Surrogate-model predictions

Fm-3m Th(100)/C222_1 Y3TaO7(100) stack
functional: ML-predicted r2SCAN+rVV10
remark: this method failed a lab check: work of separation
interfacial work of separation: 1.44 J/m²

Fm-3m Al(100) on Cmcm ZrSi(010)
functional: ML-predicted r2SCAN+rVV10
interfacial work of separation: 2.4 J/m²

Fm-3m Cs2SnCl6(110)/F-43m ZrCoBi(110) stack
functional: ML-predicted r2SCAN+rVV10
interfacial work of separation: 1.43 J/m²

I4/mcm AgAuF4(100)/Pnma CaSnO3(010) stack
functional: ML-predicted r2SCAN+rVV10
interfacial work of separation: 1.2 J/m²

Cmcm ZrSi2(010)/Im-3m Nb(110) stack
functional: ML-predicted r2SCAN+rVV10
interfacial work of separation: 4.74 J/m²

Fm-3m CaS(100)/Fm-3m GeTe(110) stack
functional: ML-predicted r2SCAN+rVV10
interfacial work of separation: 0.46 J/m²

P-3m1 Ge2Sb2Te5(0001)/P6_3/mmc TlInS2(0001) stack
functional: ML-predicted r2SCAN+rVV10
interfacial work of separation: 0.25 J/m²

Cmcm CaAg(010)/F-43m YPtSb(110) stack
functional: ML-predicted r2SCAN+rVV10
remark: this method failed a lab check: work of separation
interfacial work of separation: 1.61 J/m²

Pm-3m LuPd(110)/P6_422 TaSi2(0001) stack
functional: ML-predicted r2SCAN+rVV10
interfacial work of separation: 3.04 J/m²

Pbam Y4C5(010)/P6_3/mmc Zr(0001) stack
functional: ML-predicted r2SCAN+rVV10
interfacial work of separation: 3.63 J/m²

Mo(110) on NaF(110) (rock salt structure)
functional: ML-predicted r2SCAN+rVV10
remark: this method failed a lab check: a work of adhesion's change between two substrates
interfacial work of separation: 0.63 J/m²

P6_3/mmc CuS(0001)/Fm-3m KF(100) stack
functional: ML-predicted r2SCAN+rVV10
remark: this method failed a lab check: work of separation
interfacial work of separation: 0.41 J/m²